Estimates from a network trained on simulations for materials that may not exist.

When Rb2PuCl5 in Pnma is calculated with ML-r²SCAN+rVV10 (remark: without LO-TO splitting), the highest Γ-point phonon frequency is 251 cm^-1. When HgBeO2 in P2_1 is calculated with ML-r²SCAN+U+rVV10 (remark: without LO-TO splitting), the highest Γ-point phonon frequency is 888 cm^-1. When Ba4Ta2Zn6W2O21 in I4/m is calculated with ML-r2SCAN meta-GGA (remark: without LO-TO splitting), the highest Γ-point phonon frequency is 848 cm^-1. When Bi2Ni2S5 in P42/m is calculated with ML-r²SCAN+rVV10 (remark: without LO-TO splitting), the highest Γ-point phonon frequency is 353 cm^-1. We ran ML-HSE06 hybrid DFT on LiGd2O2(BO3) in Pbam (remark: without LO-TO splitting) and found that its highest Γ-point phonon frequency is 1400 cm^-1. When Mg2OS in Pmmn is calculated with ML-r2SCAN meta-GGA (remark: without LO-TO splitting), the highest Γ-point phonon frequency is 576 cm^-1. We ran ML-r2SCAN meta-GGA on AlNbMoO7 in Pnma (remark: without LO-TO splitting) and found that its highest Γ-point phonon frequency is 1044 cm^-1. When BaAu3GaS4 in P-1 is calculated with ML-r²SCAN+rVV10 (remark: without LO-TO splitting), the highest Γ-point phonon frequency is 385 cm^-1.